{"compound": "intermetallic La2Pd3", "space_group": "Cmce", "system": "(101) facet", "method": "ML-r²SCAN", "work function [eV]": 2.97}
{"compound": "LaSc2Ga3Ag2", "space_group": "Fm-3m", "system": "(111) surface", "method": "ML-r²SCAN", "work function [eV]": 3.26}
{"compound": "intermetallic MnBe3", "space_group": "I4/mmm", "system": "(110) facet", "method": "ML-r²SCAN", "work function [eV]": 4.75}
{"compound": "Sc2BiAl3", "space_group": "P-3m1", "system": "(10-10) surface", "method": "ML-r²SCAN", "work function [eV]": 3.73}
{"compound": "intermetallic Zr2ZnIn3", "space_group": "I-4m2", "system": "(100) facet", "method": "ML-r²SCAN", "work function [eV]": 4.15}
{"compound": "Al4Cu3Si3Sn2", "space_group": "P6/m", "system": "(11-21) surface", "method": "ML-r²SCAN", "work function [eV]": 4.37}
{"compound": "MgV2Pt9", "space_group": "P4/mmm", "system": "(110) surface", "method": "ML-r²SCAN", "work function [eV]": 4.79}
{"compound": "Ti4NbCN4", "space_group": "P63mc", "system": "(11-20) facet", "method": "ML-r²SCAN", "work function [eV]": 3.42}
{"compound": "intermetallic FeMnGa2", "space_group": "Fm-3m", "system": "(111) facet", "method": "ML-r²SCAN", "work function [eV]": 4.27}
{"compound": "intermetallic Zr4MnZn3", "space_group": "P4/mmm", "system": "(001) facet", "method": "ML-r2SCAN+rVV10", "work function [eV]": 4.06}
{"compound": "Sr2AuGaSi2 (strontium gold gallium silicide)", "space_group": "Fmmm", "system": "(010) facet", "method": "ML-r²SCAN", "work function [eV]": 1.89}
{"compound": "SrTi2In", "space_group": "Pmn21", "system": "(110) surface", "method": "ML-r²SCAN", "work function [eV]": 2.91}